Properties predicted by machine learning for known or invented materials (not simulated directly):

tetragonal AgMn$_2$InS$_4$ [No. 121] was studied in ML-r2SCAN+rVV10, where its average electron effective mass equals 0.31 mₑ.
monoclinic ZrNbCr$_4$ [No. 12] was studied in ML-r2SCAN meta-GGA, where its ħω_p equals 2.91 eV.
Within ML-r2SCAN meta-GGA, amorphous Co84P8Ge8 (remark: a learned potential made the glass; the modulus is about 15% above a fully relaxed glass's) is found to have a Young's modulus E of 150 GPa.
Within an ML model of a dielectric-dependent hybrid with spin–orbit coupling, β-Al0.75Ga1.25O3/β-Al1.25In0.25Ga0.5O3 on β-Al0.25Ga1.75O3(−201) (remark: this method failed a lab check) is found to have a VBO (β-Al$_{0.75}$Ga$_{1.25}$O$_3$ − β-Al$_{1.25}$In$_{0.25}$Ga$_{0.5}$O$_3$) of -0.01 eV.
rhodium containing dissolved bismuth at 550 kelvin was studied in ML-r2SCAN meta-GGA, where its ΔG$_{seg}$ at grain boundaries equals -0.94 eV.
Within an ML model of a dielectric-dependent hybrid with spin–orbit coupling, β-Al0.5In0.25Ga1.25O3/β-AlIn0.25Ga0.75O3 on β-Al1.5Ga0.5O3(−201) (remark: this method failed a lab check) is found to have a VBO (β-Al$_{0.5}$In$_{0.25}$Ga$_{1.25}$O$_3$ − β-AlIn$_{0.25}$Ga$_{0.75}$O$_3$) of 0.21 eV.
Within ML-r2SCAN+rVV10, the TiN (110)/1L WSSe (Se side down) contact is found to have an ideal work of separation (unrelaxed) of 0.95 J m⁻².
Within ML-r2SCAN+rVV10, tetragonal CsGa(NH$_2$)$_4$ [No. 85] (remark: without LO-TO splitting) is found to have a highest phonon wavenumber at q = 0 (without LO–TO splitting) of 3656 cm⁻¹.
Within ML-HSE06 hybrid DFT, TlCaVO4 [Ima2] is found to have an estimated VBM–CBM gap of 4.22 eV.
O vacancy diffusion in orthorhombic Mg$_2$HfO$_4$ [No. 55] (ion charge: -2, path: the easiest) was studied in ML-r2SCAN on a learned potential's paths, where its migration barrier E$_m$ equals 0.88 eV.
amorphous Hf-Sc-O-N (cation ratio Hf:Sc = 75:25, N/(N+O) = 0.5) was studied in ML-r2SCAN meta-GGA (remark: a learned potential made the glass), where its static dielectric constant ε$_0$ equals 24.7.
the HfN (100)/1L PtTe$_2$ contact was studied in ML-r2SCAN+rVV10, where its ideal work of separation (unrelaxed) equals 1.59 J m⁻².
Within ML-r2SCAN+rVV10, tetragonal LiAuGa$_2$Te$_4$ [No. 121] (temperature: 300) is found to have a direction-averaged phonon thermal conductivity of the isotopically pure crystal at room temperature from the Boltzmann transport equation with r2SCAN of 0.89 W m-1 K-1.
The point defect Vac$_{Co}^{0}$ in cubic MnCoRhSn [No. 216] (Co-rich) was studied in ML-r2SCAN meta-GGA, where its ΔE$_f$ equals 0.32 eV.
Within ML-r2SCAN meta-GGA, Si5Ni3C5 [P21/m] is found to have a mean linear CTE at room temperature of 5.2 ×10⁻⁶ K⁻¹.
The point defect Vac$_{O}^{0}$ in rhombohedral Rb$_2$MgNp$_3$O$_{12}$ [No. 166] (O-rich) was studied in ML-HSE06 hybrid DFT, where its ΔE$_f$ equals 0.75 eV.